triclinic Nd25GaO39 (space group P1), O self-interstitial (O_i), Δμ at the growth limit of lowest defect ΔH_f by ML-r2SCAN with HSE06 band edges (remark: further charges may be stable) => formation energy (E_F = E_g/2) 0.1 eV
cubic ordered ZnTe0.25Se0.75 (space group P-43m), P substitutional on Te (P_Te), Δμ at the growth limit of lowest defect ΔH_f by ML-r2SCAN+rVV10 with HSE06 band edges (remark: further charges may be stable) => formation energy (E_F = E_g/2) 0.2 eV
trigonal K2Na4BaSr2O6 (space group P-3m1), Y substitutional on Ba (Y_Ba), Δμ at the growth limit of lowest defect ΔH_f by ML-r2SCAN with HSE06 band edges (remark: further charges may be stable) => formation energy (E_F = E_g/2) -0.3 eV
rooseveltite (bismuth orthoarsenate), F substitutional on O (F_O), Δμ at the growth limit of lowest defect ΔH_f by ML-r2SCAN with HSE06 band edges (remark: further charges may be stable) => formation energy (E_F = E_g/2) 0.4 eV